# Approximate values from a learned model for possibly hypothetical materials (not simulated directly)

Crystal & Space group & Case & Method & Remark & Result \\
\hline
Au(100)/1L BiOCl & - & - & ML-r2SCAN+rVV10 with HSE06 band edges & this method failed a lab check & Schottky barrier to the conduction band 0.00 eV \\
Ti$_3$PdMg$_2$ & R-3m & (0001) facet & ML-r2SCAN+rVV10 & - & work function Φ 3.62 eV \\
Hf$_3$Y$_2$N$_6$ & C2/m & - & ML-r2SCAN meta-GGA & - & bulk modulus B 186 GPa \\
Au4Ag3 & R-3m & (21-31) surface & ML-r2SCAN meta-GGA & - & work function Φ 4.78 eV \\